These calculated values have been blurred a little, so none is exact

| compound | symmetry | case | method | remark | result |
|---|---|---|---|---|---|
| YF3 | - | Zn interstitial with charge +2, orthorhombic | approximate r2SCAN | - | energy barrier for diffusion (excluding formation) (along [0 1 0]) 1.42 eV |
| wurtzite BeO | - | B on Be's site next to a vacancy of Be | approximate HSE06 | - | transition level for -1/-3 relative to the VBM 8.5 eV |
| silicon | - | interstitial W atoms [+1], unpaired electrons: 1 | approximate r2SCAN | If the spin changes on the way, to 3 unpaired electrons, the barrier in r2SCAN could be as low as 2.05 eV; If the spin changes on the way, to 3 unpaired electrons, the barrier in HSE06 could be as low as 1.92 eV | rate-limiting migration barrier (in all three dimensions) 1.78 eV |
| zinc-blende GaSb | - | Be_Ga-V_Ga complex | approximate HSE06 | - | equilibrium binding energy at mid-gap -0.3 eV |
| monoclinic ZrO2 | - | Mg substituting for Zr next to a Ti atom occupying a Zr site | approximate HSE06 | - | stabilization energy of the pair in Mg_Zr(0) + Ti_Zr(0) → Mg_Zr–Ti_Zr(0) 0.35 eV |
| wurtzite AlN | - | nearest-neighbor pair of Si substituting for Al and Ca replacing an Al atom | approximate HSE06 | - | binding energy (positive if they attract) (Fermi level at mid-gap) 0.85 eV |
| SnO2 | P42/mnm | Ti migration by the vacancy mechanism, rutile, on Sn's site, paired with a vacancy of Sn, charge -4 | approximate r2SCAN | - | activation energy for migration (along [0 0 1]) 3.26 eV |
| bulk 2H-MoS2 | - | F_S-O_S complex | approximate HSE06 | - | binding energy in the neutral charge state 0.89 eV |
| HfZrO4 | Pc | La substituting for Hf paired with Al on the Hf sublattice at nearest-neighbour distance, an ordered alloy | approximate HSE06 | the host may rearrange around Al_Hf–La_Hf(+2); the host may rearrange around Al_Hf–La_Hf(+1) | transition level above valence band (+2/+1) 0.33 eV |
| α-SnO | P4/nmm | first-neighbour pair formed by a single In atom replacing Sn and a vacancy left by a missing Sn atom | approximate HSE06 | - | ε(-1/-3) above the valence band maximum -0.35 eV |
| tetragonal SrTiO3 | - | F_O-La_Sr pair | approximate HSE06 | sensitive to the host's soft mode; the perfect host can distort, which the reference lacks | fixed-charge binding energy (q = +2) 0.1 eV |
| C | Fd-3m | O migration by the interstitial mechanism, diamond-cubic, charge 0 | approximate r2SCAN | - | migration barrier (in all three dimensions) 3.38 eV |